Machine-learning estimates, not calculations

- L12 VIr3(110) on perovskite GdScO3(100): ML-estimated r2SCAN+rVV10 (remark: this method failed a lab check: work of separation) ideal work of separation 2.84 J m⁻²
- Pm-3n Nb3Pt(111) on Pm-3m FeRh(100): ML-estimated r2SCAN+rVV10 ideal work of separation 4.33 J m⁻²
- rhombohedral LiPb(11-20) on tetragonal BaO2(001): ML-estimated r2SCAN+rVV10 (remark: this method failed a lab check: work of separation) ideal work of separation 0.56 J m⁻²
- hexagonal PtSn(10-10) on tetragonal ZnGeAs2(110): ML-estimated r2SCAN+rVV10 (remark: this method failed a lab check: work of separation) ideal work of separation 1.51 J m⁻²
- rutile IrO2(100) on α-Mg3Sb2(0001): ML-estimated r2SCAN+rVV10 (remark: this method failed a lab check: work of separation) ideal work of separation 1.88 J m⁻²
- Y(0001) on Ti5Si3(10−10) (Mn5Si3 structure): ML-estimated r2SCAN+rVV10 (remark: this method has passed no lab check, and failed one on pairs that react) ideal work of separation 3.05 J m⁻²
- tetragonal Mo2B(001) on fluorite CaF2(110): ML-estimated r2SCAN+rVV10 (remark: this method failed a lab check: work of separation) ideal work of separation 0.77 J m⁻²
- CrB-type TaB(010) on trigonal PtS2(0001): ML-estimated r2SCAN+rVV10 (remark: this method failed a lab check: work of separation) ideal work of separation 2.96 J m⁻²
- tetragonal TiSb2(110) on hexagonal TaSi2(0001): ML-estimated r2SCAN+rVV10 ideal work of separation 2.4 J m⁻²
- tetragonal Fe2B(001) on cubic ScAl3(100): ML-estimated r2SCAN+rVV10 ideal work of separation 3.95 J m⁻²
- hexagonal BaNiO3(11-20) on orthorhombic Li2PdO2(001): ML-estimated r2SCAN+rVV10 ideal work of separation 0.81 J m⁻²
- tetragonal TiAl(101) on hexagonal WSe2(0001): ML-estimated r2SCAN+rVV10 (remark: this method failed a lab check: work of separation) ideal work of separation 0.84 J m⁻²
- kagome CoSn(0001) on trigonal TiSe2(0001): ML-estimated r2SCAN+rVV10 ideal work of separation 1.33 J m⁻²
- hexagonal ScB2(11-20) on rhombohedral Pt3Te4(0001): ML-estimated r2SCAN+rVV10 ideal work of separation 1.61 J m⁻²
- cubic YMg(100) on tetragonal Cr5B3(001): ML-estimated r2SCAN+rVV10 ideal work of separation 3.93 J m⁻²
- BaSO4(100)/La(111) interface: ML-estimated r2SCAN+rVV10 (remark: this method failed a lab check: a work of adhesion's change between two substrates) ideal work of separation 0.99 J m⁻²
- Pm-3m RuAl(100) on P-62m TaN(11-20): ML-estimated r2SCAN+rVV10 ideal work of separation 4.86 J m⁻²
- cubic NbRuSb(110) on rock-salt MgO(100): ML-estimated r2SCAN+rVV10 ideal work of separation 0.8 J m⁻²
- Pnnm CrB4(101) on P4/mmm MnGa(001): ML-estimated r2SCAN+rVV10 ideal work of separation 4.04 J m⁻²
- F-43m AgI(110) on F-43m GaAs(110): ML-estimated r2SCAN+rVV10 ideal work of separation 0.39 J m⁻²
- trigonal SrMg2Sb2(0001) on tetragonal Ca4As2O(101): ML-estimated r2SCAN+rVV10 ideal work of separation 1.13 J m⁻²
- Fm-3m NiSi2(111) on P4mm BaTiO3(100): ML-estimated r2SCAN+rVV10 (remark: this method failed a lab check: work of separation) ideal work of separation 1.34 J m⁻²
- cubic CoAl(111) on cubic V3Sb(111): ML-estimated r2SCAN+rVV10 ideal work of separation 5.69 J m⁻²
- cubic LaH2(111) on orthorhombic KCuO2(010): ML-estimated r2SCAN+rVV10 (remark: this method failed a lab check: work of separation) ideal work of separation 2.11 J m⁻²